Estimated by a model fitted to DFT

Crystal & Functional & Remark & Work of separation W_sep [J m-2] \\
\hline
K2MgH4(001) (I4/mmm) on an As2Te3(100) (C2/m) substrate & ML-predicted r2SCAN+rVV10 & - & 0.19 \\
W(110) (Im-3m) on a ZnSb(001) (Pbca) substrate & ML-predicted r2SCAN+rVV10 & this method failed a lab check: work of separation & 2.38 \\
PtSb(10-10) (P6_3/mmc) on a Pd7Se4(110) (P2_12_12) substrate & ML-predicted r2SCAN+rVV10 & - & 1.68 \\
P42/n Hf3Ge(100) on I41/a SrMoO4(001) & ML-predicted r2SCAN+rVV10 & this method failed a lab check: work of separation & 2.09 \\
W(110) (Im-3m) on a Ti3InN(111) (Pm-3m) substrate & ML-predicted r2SCAN+rVV10 & - & 5.16 \\
Sb(0001) on a PtCoO2(11−20) (delafossite type) substrate & ML-predicted r2SCAN+rVV10 & this method has passed no lab check, and failed one on pairs that react & 1.42 \\
Fddd TiGe2(111) on Pnma TiB(001) & ML-predicted r2SCAN+rVV10 & - & 3.31 \\
Cmcm ZrGe2(010) on Pnma NiSi(011) & ML-predicted r2SCAN+rVV10 & - & 2.72 \\
Ta5B6(010) (Cmmm) on an Ag2SiS3(001) (P2_1/c) substrate & ML-predicted r2SCAN+rVV10 & this method failed a lab check: work of separation & 1.38 \\
Mo2GaC(0001) (P6_3/mmc) on a Zr2Si(101) (I4/mcm) substrate & ML-predicted r2SCAN+rVV10 & - & 4.34 \\
BaHCl(001) (P4/nmm) on a SnF3(100) (Fm-3m) substrate & ML-predicted r2SCAN+rVV10 & - & 0.41 \\
PbTiO3(100) (P4mm) on a KH(100) (Fm-3m) substrate & ML-predicted r2SCAN+rVV10 & - & 1.76 \\